Approximate values from a learned model.

[ML-HSE06 hybrid DFT] Ca2MgCd2As10 [Pnma, No. 62]: high-frequency relative permittivity = 11.2
[ML-r2SCAN meta-GGA] Ir3Pb on amorphous HfO2 (remark: a learned potential made the glass): ideal work of separation with unrelaxed surfaces = 0.41 J/m^2